Properties predicted by machine learning for possibly hypothetical materials:

With ML-r²SCAN+rVV10 with HSE06 band edges, we obtain for a vacant Te site in cubic Be7 Mg1 Te8 (F4̄3m) (in the growth regime where the defect forms most readily) (remark: further charges may be stable) a formation energy (EF = Eg/2) of 3.17 eV.